These calculated values have been blurred a little, so none is exact

| crystal | space group | system | theory | remark | result |
|---|---|---|---|---|---|
| wurtzite AlN | P63mc | single Zr atom replacing Al directly beside the Si_Al substitutional defect | approximate HSE06 | - | +2/+1 level below the conduction band minimum 1.9 eV |
| wurtzite GaN | P63mc | F on the N sublattice paired with the P-on-N substitution at nearest-neighbour distance | approximate HSE06 | - | depth of the +2/0 level below the CBM 0.86 eV |
| sapphire (Al2O3) | - | first-neighbour pair formed by the Mg-on-Al substitution and one N atom in place of a host O atom | approximate HSE06 | - | 0/-1 thermodynamic level below the CBM 6.43 eV |
| cubic Y2O3 | Ia-3 | Zr-on-Y substitution paired with a single Zr atom replacing Y at nearest-neighbour distance | approximate HSE06 | - | transition level below conduction band (0/-1) -0.09 eV |
| cuprite Cu2O | - | empty O lattice site and one H atom in an interstitial position on neighbouring sites | approximate HSE06 | the atom fills the vacancy | E_C − ε(+1/-1) 0.41 eV |